Properties predicted by machine learning for materials that may not exist (not simulated directly):

With ML-r2SCAN+rVV10, we obtain for a film of cubic CuBr(110) on tetragonal Sn(110), lattice match 2 (remark: this method failed a lab check) a work per unit area to separate the interface into two free surfaces of 0.64 J m-2.
Calculations on a film of orthorhombic Cu₂HgSiS₄(010) on cubic ZrO₂(111) with ML-r2SCAN+rVV10 (remark: this method failed a lab check) yield a work per unit area to separate the interface into two free surfaces of 0.51 J m-2.
With ML-r2SCAN+rVV10, we obtain for a film of tetragonal La₂O₂Te(102) on cubic AlAs(110) (remark: this method failed a lab check) a work per unit area to separate the interface into two free surfaces of 0.61 J m-2.
Calculations on a film of hexagonal Sc₂O₂S(0001) on tetragonal ZnGeAs₂(100) with ML-r2SCAN+rVV10 (remark: this method failed a lab check) yield a work per unit area to separate the interface into two free surfaces of 0.50 J m-2.